We used a machine-learned model to estimate what the named method would give for every value below; these are not calculations or measurements. Some random noise has been added.

Next is an extra Cu atom between lattice sites where TiSi meets SiGe(001) (remark: an idealized interface), where ML-r2SCAN puts the segregation energy (dopant energy at the best interface site minus that inside the semiconductor) at about -2.2 eV.
The ML-r2SCAN value of the best-site segregation energy (interface minus semiconductor interior) for Ag at an interstitial site placed at the PtSi-on-SiGe(110) interface (remark: an idealized interface) is about -1.9 eV.
For the Zr_i defect at the plane of contact between Hf5Ge3 (Mn5Si3 type) and Si(110) (remark: an idealized interface), ML-r2SCAN gives the dopant segregation energy as about -3.2 eV.
For the Mo/SiGe(110) interface with a single S interstitial (remark: an idealized interface), ML-r2SCAN gives the minimum segregation energy (interface minus semiconductor interior, at the most favourable site) as about -3.2 eV.
If you need the dopant segregation energy (positive if the dopant prefers the semiconductor interior to every interface site) for an interstitial C atom at the Si(111) face beneath a layer of Ta2Ni (remark: an idealized interface), ML-r2SCAN gives about -1.84 eV.
What does ML-r2SCAN give for the segregation energy (final minus initial energy as the dopant leaves the semiconductor interior for the best interface site) of one Te atom in place of a host Si atom where NiAs2 (relaxed from COD 9012572) meets Si(001) (remark: an idealized interface)? about -1.2 eV.
ML-r2SCAN predicts the segregation energy (energy change on moving the dopant from inside the semiconductor to its most stable interface site) for an interface between amorphous Ta0.7La0.3O2.2 and Si(001) containing interstitial Ti (remark: an idealized interface; a learned potential made the glass) to be -1.1 eV.
The segregation energy per dopant atom obtained with ML-r2SCAN for a substitutional N atom at the junction of ScGe and Ge(111) (remark: an idealized interface) is about -2.82 eV.
Density functional theory with ML-r2SCAN puts the solute segregation energy (energy with the dopant at its preferred interface site less that with it in the semiconductor) for Zn substituting for Si at the interface of Si(001) with an overlayer of Y2C (relaxed from COD 1531888) (remark: an idealized interface) at about -1.7 eV.
With ML-r2SCAN, the energy of segregation (dopant at the optimal interface site minus dopant in the semiconductor) for the As_Si substitutional defect at the junction of Na and Si(001) (remark: an idealized interface) is -1.9 eV.
